Surrogate-model predictions

We ran ML-HSE06 on CdSnO2F2 (Pmma) and found that its estimated band gap is 2.95 eV. When LaBiZnO4 (P-1) is calculated with ML-HSE06, the estimated band gap is 3.90 eV. When FeGa2O3S (P1) is calculated with ML-HSE06, the estimated band gap is 2.05 eV. When Na2CdGeSe4 (I-42m) is calculated with ML-HSE06, the estimated band gap is 2.18 eV. We ran ML-HSE06 on Na2Ag(CO3)2 (P21/c) and found that its estimated band gap is 1.88 eV. We ran ML-HSE06 on KSc5Si12O2N20 (P4) and found that its estimated band gap is 3.98 eV. When LuMg2AuO4 (P-3m1) is calculated with ML-HSEsol, the estimated band gap is 3.16 eV. When LaPt2InSi (P4/nmm) is calculated with ML-HSE06, the estimated band gap is 0.00 eV. When USe2Cl2 (Pnma) is calculated with ML-HSE06, the estimated band gap is 2.05 eV. We ran ML-GW (G₀W₀@r2SCAN) on CsMg5ZnGa5Te14 (P1) and found that its estimated band gap is 2.76 eV. We ran ML-HSE06 on Sr2LaTaTe6 (Pnma) and found that its estimated band gap is 0.54 eV. We ran ML-HSE06 on MoSe4Cl (Cc) and found that its estimated band gap is 1.97 eV.